rhombohedral CdCN$_{2}$(11$\bar{2}$0)/tetragonal SrMoO$_{4}$(001) / ML-r²SCAN+rVV10 with HSE06 band edges / VBO (CdCN$_{2}$ − SrMoO$_{4}$): 2.7 eV
N$_{3}$OTi$_{4}$ (R$\bar{3}$m) / ML-r²SCAN / electrical resistivity at 300 K: 47 μΩ·cm
Ca$_{16}$Cd$_{5}$Ga$_{2}$Pt$_{6}$Sn$_{3}$ (P3m1) / ML-r²SCAN / formation enthalpy: -0.7 eV atom⁻¹
Ce$_{7}$F$_{48}$PuRb$_{8}$Tl$_{7}$ (P4$_{2}$nm) / ML-r²SCAN+rVV10 / formation enthalpy: -3.4 eV atom⁻¹
Cr(110)/SnSe$_{2}$ monolayer contact / ML-r²SCAN+rVV10 / unrelaxed separation energy per unit area: 6.4 J m-2
Ca2Ge3O8 (C2/m), Li on Ca's site / ML-HSE06 (remark: further charges may be stable) / acceptor ionization energy (0/-1): 1.0 eV
BaDy$_{2}$Te$_{4}$ (Pnma), (001) facet / ML-RPBE / ΔE_H (RPBE): 1.0 eV
chromium diphosphide (CrP$_{2}$) (P6$_{3}$/mmc), (0001) facet / ML-r²SCAN / surface energy σ: 1.8 J m-2
MgNa$_{4}$NiO$_{8}$Ti$_{2}$ (P4/mmm), temperature: 300 K / ML-r²SCAN+U / κ$_{L}$ (isotopically pure): 7 W/(m K)
AuGa deposited on Si(001), with Sb segregation / ML-r²SCAN with HSE06 band edges (remark: this method failed a lab check) / n-type Schottky barrier: 0.5 eV
Ga$_{2}$LiPd (Fm$\bar{3}$m), (110) facet / ML-r²SCAN / surface energy σ: 0.8 J m-2
MnNbO$_{4}$ (I4$_{1}$md) / ML-HSE06 / ε$_{inf}$: 5.7
MoO3 (P21/m), (001) surface / ML-PBEsol / ionization potential (IP): 8.7 eV
RbS$_{2}$Tl (I4/mcm) / ML-r²SCAN+rVV10 / m$_{h}$*: 1.4 m_e
In$_{5}$Ir$_{2}$Y (Immm) / ML-r²SCAN / intraband plasma frequency: 4.2 eV
Ca11As4Se5 (C2/m) / ML-r²SCAN / bulk modulus B: 41 GPa
Hf2NbFe5B2 (P4/mbm), Nb migration by the vacancy mechanism, path: the easiest / ML-r²SCAN on a learned potential's paths / migration energy ΔE$_{m}$: 2.8 eV
Al(111) on top of Al-terminated Ti$_{2}$AlC(0001) (211 MAX structure) / ML-r²SCAN+rVV10 (remark: this method failed a lab check) / work of separation W$_{sep}$: 2.1 J m-2
melt-quenched amorphous Bi$_{0.55}$W$_{0.23}$Al$_{0.22}$O$_{1.845}$ / ML-r²SCAN+rVV10 (remark: a learned potential made the glass) / mass per unit volume: 7.1 g/cm³
a-SiO$_{2}$/(Li,Zr)O$_{x}$/a-HfO$_{2}$ (Li:Zr = 50:50 in the interlayer) / ML-r²SCAN (remark: a learned potential made the glass; this method failed a lab check; the HfO2 is largely crystalline) / V$_{th}$ shift: -0.56 V
CaPb3 on SiGe(001) / ML-r²SCAN with HSE06 band edges (remark: this method failed a lab check) / n-type Schottky barrier: 0.5 eV
As$_{3}$BaIn$_{3}$ (R$\bar{3}$) / ML-r²SCAN+rVV10 / predicted E$_{g}$: 0.3 eV
Ag$_{47}$RhS$_{24}$ (Amm2), temperature: 300 / ML-r²SCAN / Tr(κ$_{L}$)/3 of the isotopically pure material at 300 K (BTE, r2SCAN functional): 0.31 W/(m K)
Os$_{4}$Si$_{3}$Tl (P2$_{1}$) / ML-r²SCAN / shear modulus G: 74 GPa